Machine-learning estimates, not calculations

Formula & Functional & Remark & Work of separation [J m-2] \\
\hline
aluminum antimonide (110)/germanium selenide (100) & ML-r2SCAN+rVV10 & - & 0.4 \\
molybdenum phosphide (10$\bar{1}$1)/barium cerate (001) & ML-r2SCAN+rVV10 & this method failed a lab check: work of separation & 1.9 \\
barium hydride (100)/potassium tetrachloroplatinate (111) & ML-r2SCAN+rVV10 & - & 0.4 \\
arsenic(0001)/CaZnF$_4$(112) & ML-r2SCAN+rVV10 & this method failed a lab check: work of separation & 0.4 \\
NbRh$_3$(100)/LiTa$_3$O$_8$(110) & ML-r2SCAN+rVV10 & this method failed a lab check: work of separation & 1.2 \\
lithium phosphide (10$\bar{1}$0)/hexagonal boron nitride (0001) & ML-r2SCAN+rVV10 & - & 0.2 \\
Co$_2$FeAl(110)/Co$_2$MnGe(110) & ML-r2SCAN+rVV10 & - & 5.5 \\
tetrapalladium sulfide (100)/cobalt chromite (111) & ML-r2SCAN+rVV10 & this method failed a lab check: work of separation & 1.9 \\
P63/mmc Nb2GaC(0001) on Pm-3m Ni3Si(111) & ML-r2SCAN+rVV10 & - & 4.9 \\
film of sodium(110) on rhombohedral MoB2-structured molybdenum diboride (01$\bar{1}$2) & ML-r2SCAN+rVV10 & this method has passed no lab check, and failed one on pairs that react & 1.6 \\
copper(II) sulfide (0001)/Sr$_3$Ti$_2$O$_7$(001) & ML-r2SCAN+rVV10 & this method failed a lab check: work of separation & 0.8 \\
titanium monoselenide (10$\bar{1}$0)/lutetium tantalate (11$\bar{1}$) & ML-r2SCAN+rVV10 & this method failed a lab check: work of separation & 1 \\
P42/n Zr3Si(100) on Ibam SiS2(110) & ML-r2SCAN+rVV10 & this method failed a lab check: work of separation & 2.1 \\
Pm-3m CoGa(111) on Pm-3n V3Sb(100) & ML-r2SCAN+rVV10 & - & 4.7 \\
VNi$_3$(112)/LaCu$_2$(0001) & ML-r2SCAN+rVV10 & - & 3.7 \\
neodymium(0001)/tantalum hemicarbide (0001) & ML-r2SCAN+rVV10 & - & 3.2 \\
dicobalt silicide (100)/MgAu(110) & ML-r2SCAN+rVV10 & - & 2.8 \\
barium antimonate (10$\bar{1}$2)/gallium phosphide (100) & ML-r2SCAN+rVV10 & - & 2 \\
SrNbO$_3$(100)/scandium(III) telluride (001) & ML-r2SCAN+rVV10 & this method failed a lab check: work of separation & 1.7 \\
P4/mmm TiAlN2(001) [rock salt (100)] on F-43m ScNiSb(100) & ML-r2SCAN+rVV10 & this method failed a lab check: work of separation & 2.2 \\
zirconium monotelluride (11$\bar{2}$0)/Ag$_3$Sn(100) & ML-r2SCAN+rVV10 & - & 1.3 \\
film of titanium(0001) on Fe2P-structured palladium silicide (10$\bar{1}$1) & ML-r2SCAN+rVV10 & this method has passed no lab check, and failed one on pairs that react & 4 \\
Fm-3m LaS(100) on Fd-3m Fe3O4(100) & ML-r2SCAN+rVV10 & - & 1.9 \\
magnesium diboride (10$\bar{1}$0)/trimolybdenum silicide (111) & ML-r2SCAN+rVV10 & - & 6 \\